Estimates, from a fitted model

Columns: ML-estimated band gap [eV]; ML-estimated volume per atom [Å^3]; ML-estimated formation energy [eV/at.]
GeNi2S5 1.14 17.62 -0.46
Cs3Ce0.95La0.05Cl6 3.46 39.3 -2.46
Nd8Sb2Se15 1.27 25.6 -1.77
BaO6Sr5 5.04 17.68 -3.02
Al1.07Ga0.93O3 6.32 9.27 -2.91
Co0.99Pb0.01I2O6 3.63 14.69 -0.59
Tl0.02Cs0.98BiSe2 0.88 34.7 -0.78
SrCeCuS3 1.89 22.8 -1.95
KZn4(LaO3)3 3.57 14.39 -2.64
NiO0.89F0.11 3.79 9.53 -1.32
R-3c Ca0.5Cd0.5CO3 5.39 11.70 -2.03
CuRuF5.7I0.3 1.54 13.82 -1.74
Cd9P4Se12Br8 2.52 27.5 -0.60
SnTe0.998Br0.002 0.23 31.6 -0.31
B2InLaO6 5.05 11.72 -2.88
Lu0.38Ho0.62VO4 3.67 13.13 -3.16
B3Co4F9K 3.34 12.42 -2.36
Ca2MgSb2 1.12 29.7 -0.98
As3Ba4FS8 2.34 26.9 -1.54
P0.76GaAs0.24 2.13 20.8 -0.49
Ge2S4Sb2Se 1.51 24.2 -0.33
As6Ba5Ca2Cd2 1.07 30.9 -1.14
Cu(NCO)2 2.26 13.24 -0.22
BiCrF4O2Pb 2.60 14.12 -2.23